interface of Si1−xGex (x = 0.03125) with Ge on Si0.59Ge0.41(001) by ML-HSE06 + SOC (remark: this method failed a lab check) → electron barrier from the first layer into the second 0.62 eV
interface of NaTaO3 with LaAlO3 on AgTaO3(001) by an ML model of a dielectric-dependent hybrid + SOC (remark: this method failed a lab check) → hole barrier from the first layer into the second -0.29 eV
CaCu10P6(201) [Pnma, orthorhombic] by ML-RPBE → adsorption energy of H by RPBE -0.29 eV
LaCeSe3 [Pnma, orthorhombic] by ML-r²SCAN → mean electron mass 0.69 electron masses
η′-Cu6Sn5(001) on top of cubic MgAl2O4(110) by ML-r2SCAN+rVV10 (remark: this method failed a lab check) → work of separation 0.96 J/m²
In0.1875Al0.8125N/Al0.4375Ga0.5625N on Al0.75Ga0.25N(10−10) by ML-HSE06 + SOC (remark: this method failed a lab check) → hole barrier from the first layer into the second 0.02 eV
monoclinic InGa3N4(010) [wurtzite (11-20)]/trigonal La2O3(01-11) interface by ML-r2SCAN+rVV10 with HSE06 band edges → valence offset (film less substrate) 1.36 eV
LiTl2ZnInS4 [C222, orthorhombic] by ML-HSE06 → estimated band gap 1.99 eV